# Approximate values from a learned model (not simulated directly)

ML-r²SCAN+U gives VGa2MgO6 (No. 1) an estimated band gap of 1.35 eV. ML-r²SCAN predicts that Ag5Te4 (P4mm) has an estimated band gap of 0.00 eV.